# Properties predicted by machine learning for known or invented materials (not calculations)

We ran ML-r2SCAN on Al4AuRhSr2 in No. 38 and found that its formation energy is -0.7 eV per atom. We ran ML-r²SCAN+rVV10 on Cs3H4Ru2Cl6O in No. 72 and found that its formation energy is -1.3 eV per atom. We ran ML-r2SCAN on Au2RhPtMg4 in No. 44 and found that its formation energy is -0.6 eV per atom. We ran ML-r2SCAN on ScZr4Te2N2 in No. 160 and found that its formation energy is -1.3 eV per atom. We ran ML-r2SCAN on Pd2YSb in No. 62 and found that its formation energy is -0.9 eV per atom. We ran ML-r²SCAN+rVV10 on Sn8MgSe2 in No. 8 and found that its formation energy is -0.2 eV per atom. When Ca6K3CsO8 in No. 72 is calculated with ML-r2SCAN, the formation energy is -2.5 eV per atom. When Mg3ZrPt4 in Cmmm is calculated with ML-r2SCAN, the formation energy is -1.0 eV per atom.